Estimates for ideal, clean interfaces

Within ML-predicted r2SCAN+rVV10, the cubic lanthanum tristannide (100)/monoclinic yttrium oxyorthogermanate (10-1) interface (remark: this method failed a lab check: work of separation) is found to have a work of separation of 1.46 J/m². Within ML-predicted r2SCAN+rVV10, Ni(111) on YSi(111) (CrB structure) (remark: this method has passed no lab check, and failed one on pairs that react) is found to have a work of separation of 3.37 J/m².